Estimates for ideal, clean interfaces

gallium arsenide (100) (F-43m) covered by TaNi<sub>2</sub>(110) (I4/mmm) | surrogate r²SCAN+rVV10 (remark: this method failed a lab check: work of separation) | ideal work of separation 2.42 J/m^2
SrMg<sub>2</sub>Bi<sub>2</sub>(10-11) (P-3m1) covered by ruthenium diboride (100) (Pmmn) | surrogate r²SCAN+rVV10 (remark: this method failed a lab check: work of separation) | ideal work of separation 1.34 J/m^2
Fm-3m Fe3Al(100) on Cmcm ScGe(010) | surrogate r²SCAN+rVV10 | ideal work of separation 2.56 J/m^2
P6/mmm SrPd5(0001) on P6/mmm CoSn(0001) | surrogate r²SCAN+rVV10 | ideal work of separation 3.77 J/m^2
Cmcm HfSi2(001) on Cmcm HfGe2(010) | surrogate r²SCAN+rVV10 | ideal work of separation 2.64 J/m^2
Pm-3m Ti3InN(100) on C2/m TiO(20-1) | surrogate r²SCAN+rVV10 | ideal work of separation 4.2 J/m^2
zinc metatitanate (0001) (R-3) covered by TbHg(111) (Pm-3m) | surrogate r²SCAN+rVV10 (remark: this method failed a lab check: work of separation) | ideal work of separation 2.81 J/m^2
niobium diantimonide (20-1) (C2/m) covered by titanium trialuminide (001) (I4/mmm) | surrogate r²SCAN+rVV10 | ideal work of separation 2.44 J/m^2
LaNi<sub>2</sub>(111) (Fd-3m) covered by NdZn(100) (Pm-3m) | surrogate r²SCAN+rVV10 | ideal work of separation 2.38 J/m^2
rubidium hexachloroplatinate (111) (Fm-3m) covered by ditungsten carbide (101) (Pbcn) | surrogate r²SCAN+rVV10 (remark: this method failed a lab check: work of separation) | ideal work of separation 1.65 J/m^2
copper germanide (001) (Pmmn) covered by LaRu<sub>2</sub>(100) (Fd-3m) | surrogate r²SCAN+rVV10 | ideal work of separation 2.81 J/m^2
copper scandium oxide (11-20) (P6<sub>3</sub>/mmc) covered by SrHg(110) (Pm-3m) | surrogate r²SCAN+rVV10 (remark: this method failed a lab check: work of separation) | ideal work of separation 1.5 J/m^2
sodium selenide (111) (Fm-3m) covered by SrCu<sub>2</sub>O<sub>2</sub>(101) (I4<sub>1</sub>/amd) | surrogate r²SCAN+rVV10 | ideal work of separation 0.62 J/m^2
gold(100) (Fm-3m) covered by MgCu<sub>2</sub>(100) (Fd-3m) | surrogate r²SCAN+rVV10 | ideal work of separation 2.9 J/m^2
copper aluminum diselenide (110) (I-42d) covered by HgCdO<sub>2</sub>(11-1) (C2/m) | surrogate r²SCAN+rVV10 | ideal work of separation 1.21 J/m^2
Pbcn V2C(010) on Fm-3m KBr(110) | surrogate r²SCAN+rVV10 (remark: this method failed a lab check: work of separation) | ideal work of separation 0.81 J/m^2
gold(111)/zinc gallate (001) | surrogate r²SCAN+rVV10 (remark: this method failed a lab check: a work of adhesion's change between two substrates) | ideal work of separation 1.03 J/m^2
titanium dioxide (112) (I4<sub>1</sub>/amd) covered by Pd<sub>4</sub>Se(100) (P-42<sub>1</sub>c) | surrogate r²SCAN+rVV10 (remark: this method failed a lab check: work of separation) | ideal work of separation 1.16 J/m^2
rhodium(001)/TaN-terminated ditantalum nitride (11−21) | surrogate r²SCAN+rVV10 (remark: this method has passed no lab check, and failed one on pairs that react) | ideal work of separation 5.67 J/m^2
Pm-3m ScPt3(110) on Fm-3m LaBi(100) | surrogate r²SCAN+rVV10 | ideal work of separation 2.64 J/m^2
calcium sulfide (100) (Fm-3m) covered by YPt<sub>2</sub>(100) (Fd-3m) | surrogate r²SCAN+rVV10 (remark: this method failed a lab check: work of separation) | ideal work of separation 1.05 J/m^2
AlO<sub>2</sub>H(100) (Pnma) covered by KSmS<sub>2</sub>(10-14) (R-3m) | surrogate r²SCAN+rVV10 | ideal work of separation 0.52 J/m^2
Cu<sub>3</sub>Au(110) (Pm-3m) covered by trinickel phosphide (110) (I-4) | surrogate r²SCAN+rVV10 | ideal work of separation 2.78 J/m^2
boron arsenide (111)A (F-43m) covered by yttrium oxyfluoride (0001) (R-3m) | surrogate r²SCAN+rVV10 | ideal work of separation 0.4 J/m^2
scandium arsenide (100) (Fm-3m) covered by platinum monogermanide (001) (Pnma) | surrogate r²SCAN+rVV10 | ideal work of separation 1.28 J/m^2
AgMg(110)/zinc blende-structured silicon carbide (110) | surrogate r²SCAN+rVV10 (remark: this method failed its lab check) | ideal work of separation 2.02 J/m^2
ScPtSb(110) (F-43m) covered by copper niobium sulfide (110) (P-43m) | surrogate r²SCAN+rVV10 | ideal work of separation 1.16 J/m^2
gold(I) bromide (001) (P4<sub>2</sub>/ncm) covered by nickel monosilicide (001) (Pnma) | surrogate r²SCAN+rVV10 (remark: this method failed a lab check: work of separation) | ideal work of separation 0.45 J/m^2
barium oxide (100) (Fm-3m) covered by Cr<sub>3</sub>C(001) (Pnma) | surrogate r²SCAN+rVV10 (remark: this method failed a lab check: work of separation) | ideal work of separation 1.53 J/m^2
Pm-3m VTc(110) on P-3m1 Ag2F(10-10) | surrogate r²SCAN+rVV10 | ideal work of separation 2.73 J/m^2
zinc indium selenide (001) (I-4) covered by zirconium(0001) (P6<sub>3</sub>/mmc) | surrogate r²SCAN+rVV10 (remark: this method failed a lab check: work of separation) | ideal work of separation 2.95 J/m^2
molybdenum disilicide (001) (I4/mmm) covered by hafnium dihydride (101) (I4/mmm) | surrogate r²SCAN+rVV10 | ideal work of separation 2.6 J/m^2